Estimates for ideal, clean interfaces

Within ML-r²SCAN+rVV10, a film of anti-PbCl2-type Cs2S (100) on layered antiperovskite Na4OI2 (001) is found to have a work of separation of 0.15 J/m².